Machine-learning estimates, not calculations

Task: estimate the ML-r2SCAN result for As on the Ni site paired with a Ni vacancy in NiSi [Pnma] (orthorhombic).
Answer: migration barrier 2.33 eV

Q: What does ML-estimated r2SCAN give for Cu hopping via vacancies in Si [Fd-3m] (diamond-cubic, on Si's site, paired with a vacancy of Si, charge 0)?
A: The energy barrier for diffusion (excluding formation) is 1.07 eV.

Task: estimate the ML-r2SCAN result for interstitial Ru in the +4 charge state in HfO2 (monoclinic).
Answer: kinetic barrier to long-range diffusion 3.21 eV

Task: estimate the estimated HSE06 result for the interstitial P atom in the -1 charge state in 3C-SiC.
Answer: kinetic barrier to long-range diffusion 1.65 eV

Q: What does ML-r2SCAN give for Ge(i) [+2] in AlN (wurtzite)?
A: The long-range migration barrier is 1.02 eV.

Q: What does estimated HSE06 give for interstitial Ru, q = +1 in cuprite Cu2O?
A: The migration barrier is 0.77 eV.

Q: What does ML-predicted r2SCAN give for Se on the N site paired with a N vacancy with charge +2 in Si3N4 [P63/m] (β-phase)?
A: The migration barrier is 5.16 eV.

Task: estimate the ML-predicted HSE06 result for the -1 state of Cu_int in rock-salt MgO.
Answer: rate-limiting migration barrier 0.66 eV